amorphous Sb21Si3Ge8Se68 | ML-DFT-r2SCAN (remark: a learned potential made the glass) | low-frequency dielectric constant 16
amorphous In13.5Sn12.8Zr9.3O64.4 | ML-DFT-r2SCAN (remark: a learned potential made the glass) | low-frequency dielectric constant 17